Learned estimates of DFT results for materials that may not exist (not simulated directly).

We ran ML-r2SCANh on chair graphane (CH) and found that its static k value is 4.1.
When a-Ti₀.₈₃Mg₀.₁₇O₁.₈₃ is calculated with ML-r2SCAN+rVV10 (remark: a learned potential made the glass), the density is 3.8 g/cm^3.